Estimates, from a fitted model

For each compound: ML-estimated band gap [eV]; ML-estimated average atomic volume [Å³]; ML-estimated Debye temperature Θ_D [K]
Sr₀.₀₉₉₆Cu₀.₈₉₆Pr₀.₀₀₃ZrO₃ | 2.22 11.26 537
CdH₆O₆Zn₂ | 4.32 9.84 331
Ga₂.₉₂Al₀.₀₈Te₂Se | 1.62 28.0 192
Er₀.₉₅Y₀.₀₅V₂BiO₈ [I4₁/amd, no. 141] | 2.70 13.78 354
FeHg₀.₁₅I₂.₈₅ [P2₁/c, no. 14] | 2.15 35.9 117
AgPSe₄Zn [Pna2₁, no. 33] | 2.10 23.6 210
ErScTe₃ [Pnma, no. 62] | 0.51 29.6 204
GaAs₀.₀₄P₀.₉₆ | 2.21 20.4 439
Ba2GeTe2S2 | 1.71 31.7 176
Sn2SbS1.86Se0.14I3 | 1.60 33.0 146
Bi₃GaO₇ [P1̄, no. 2] | 2.07 14.07 297
La₀.₈₆Tm₀.₁₄H₃ | 2.00 10.96 393
Ga1.08Sb0.92Se0.03 | 0.67 28.1 266
AsCs₃Nb₂S₁₁ | 2.01 28.2 182
Bi₁.₆F₀.₄Se₃ | 0.61 26.5 152
KNb2HfSe10 | 1.14 26.4 175